Neural-network predictions for materials that may not exist

Within ML-r²SCAN+rVV10, Tl₄ThS₄ (C2/m) is found to have a formation energy of -1.1 eV/atom.
ZnPt(CN)₆ (Fm3̄m) was studied in ML-DFT-r2SCAN, where its formation energy equals 0.2 eV/atom.
Within ML-r²SCAN+rVV10, Ba₅Sb₂AsO (Cmc2₁) is found to have a formation energy of -1.6 eV/atom.
Cs₂K₄Na₃Bi₃F₁₈ (Fm3̄m) was studied in ML-DFT-r2SCAN, where its formation energy equals -2.8 eV/atom.
Na₂Li₃Ga₃Au (P6₃/mmc) was studied in ML-DFT-r2SCAN, where its formation energy equals -0.3 eV/atom.
Ca₃Ni₂Si₄ (C2/m) was studied in ML-DFT-r2SCAN, where its formation energy equals -0.6 eV/atom.
LaYMgAl (F4̄3m) was studied in ML-DFT-r2SCAN, where its formation energy equals -0.3 eV/atom.
Within ML-DFT-r2SCAN, La₈Ir₃ (R3̄) is found to have a formation energy of -0.6 eV/atom.